Estimates, from a fitted model

Columns: ML-estimated electrical resistivity [μΩ cm]; ML-estimated formation enthalpy [eV atom⁻¹]
Y11Ga8Ir4Pt2 is 140, -0.9
InCu2.25Re0.75 is 46.6, 0.10
Pt3FeO is 107, -0.47
EuCdBi2 (I4/mmm) is 68, -0.59
Ta2CO is 50, -1.4
MgPrSb is 79, -0.9
HoSb2 is 73, -0.8
ErNbCo2B2 is 45.0, -0.55
Ni2Ge is 38.1, -0.31
GeAl2 is 21.4, -0.06
Hf4O3 is 105, -2.4
Eu3Ru4Sb4 is 148, -0.64
GdNi2C2N is 104, -0.40
Ho6Ru12CN4 (Im-3m) is 68, -0.62
LaVBi3 is 108, -0.53
ZrDy2Si6Ge3 is 56, -0.51
Pd3Mn2Si3 is 94, -0.50
CeAl10Fe1.5Co0.5 is 82, -0.36
HoO2Si2 is 57, -2.2
BaBiPt is 143, -0.9
DyPtB4 is 59, -0.65
Co5GeB2 is 73, -0.26
TiV2 is 72, -0.04
Y6MnCuSiPb3 is 149, -0.64